Approximate values from a learned model (not simulated directly)

Calculations on the (110) surface of Rb7GaP8O24 (P1) with ML-r2SCAN+rVV10 yield an ionization energy of 5.63 eV.
Calculations on amorphous In₅₀N₅₀ (ρ = 2.986 g/cm³) with ML-r2SCAN+rVV10 (remark: a learned potential made the glass) yield a Young modulus of 175 GPa.
Calculations on Zr₄V₅Te₆I₆Br₄ (P1̄) with ML-HSE06 yield an estimated VBM–CBM gap of 0.87 eV.
Calculations on ScNiSi in contact with aluminum nitride (0001̄) with ML-r2SCAN yield a specific interfacial energy of 1.86 J/m^2.
With ML-r2SCAN, we obtain for Y₆Th₂Co₂Bi₈As (Cmmm) an E_form of -0.87 eV/atom.
With ML-r2SCAN, we obtain for the (0001) surface of ZnSi8S (R3m) a surface energy γ of 1.00 J/m^2.
With ML-r2SCAN+rVV10, we obtain for the Nb₂PdSe₆ homobilayer (remark: this method failed a lab check) a work of separation of 0.355 J/m^2.
Calculations on amorphous B66Al17Mg10Si7 oxide with ML-r2SCAN+rVV10 (remark: a learned potential made the glass) yield a formation energy E_f of -2.71 eV/atom.
With ML-r2SCAN+rVV10, we obtain for 1L platinum disulfide supported on palladium(110) an unrelaxed work of separation W_sep of 1.86 J/m^2.
Calculations on amorphous Si90Sc10 oxide with ML-r2SCAN (remark: a learned potential made the glass) yield an estimated band gap (tail states included) of 4.82 eV.
Calculations on thallium arsenic selenide (P2₁3) with ML-r2SCAN+rVV10 yield an E_form of -0.33 eV/atom.
Calculations on a zinc orthostannate (101) (Imma) [spinel (111)]/Ba₅Nb₄O₁₅(0001) (P3̄m1) junction with ML-r2SCAN+rVV10 (remark: this method failed a lab check) yield a work of separation of 1.52 J/m^2.